Estimated by a model fitted to DFT

Compound  Space group  System  Theory  Binding energy (positive if they attract) (between neutral defects) [eV]
β-Ga2O3  C2/m  Ca on Ga's site next to Mo on Ga's site  ML-estimated HSE06  2.9